Task: estimate the ML-PBEsol+SOC result for Ca2NiSr2 (Immm).
Answer: resistivity ρ at 300 K 26.3 micro-ohm cm

Q: What does an ML model of the study of a defect (r²SCAN, against HSE06's band edges) give for H in an interstitial position in anti-bixbyite Mg3N2 (remark: further charges may be stable)?
A: The mid-gap defect formation energy in the most favourable chemical-potential limit is 0.31 eV.

Task: estimate the ML model of the study of adsorption in HSE06 (starting from r²SCAN's structures) result for a BaPbO3(121) slab (Pnma).
Answer: OH adsorption energy (HSE06) 1.17 eV

Task: estimate the ML-DFT (r2SCAN) result for CePt2In2 (P21/m).
Answer: heat of formation -0.90 eV/atom

Task: estimate the ML-HSE06+SOC result for Al0.75Ga0.25As0.5625P0.4375/AlP, pseudomorphic on AlAs0.8125P0.1875(110) (remark: this method failed a lab check).
Answer: hole barrier from Al0.75Ga0.25As0.5625P0.4375 into AlP 0.37 eV

Task: estimate the ML-hybrid DFT (HSE06) result for F on O's site in NbReO6 (P21/m) (remark: further charges may be stable).
Answer: E(1+/0) - E_VBM 2.61 eV

Q: What does ML-hybrid DFT (HSE06) give for Sr24PaV15O64 (R3m)?
A: The predicted bandgap is 4.77 eV.

Q: What does ML-DFT (r2SCAN) give for β-Ga2O3(001) with a ScGa3 overlayer?
A: The interfacial energy per unit area (γ_int) is -0.72 J m-2.

Q: What does ML-r²SCAN+rVV10 give for a film of cubic CsCl(110) on hexagonal LaBr3(10-11) (remark: this method failed a lab check)?
A: The ideal work of separation is 0.24 J m-2.

Task: estimate the ML-DFT (r2SCAN) result for the (101) surface of FeS (P42/mmc).
Answer: VBM depth below vacuum 5.27 eV

Q: What does ML-r²SCAN+D3 give for amorphous As28Sb36S36 (remark: a learned potential made the glass)?
A: The predicted E_g excluding tail states is 1.37 eV.

Task: estimate the ML-DFT (r2SCAN) result for a Li2AlB5C2N12(210) slab (P213).
Answer: VBM depth below vacuum 5.28 eV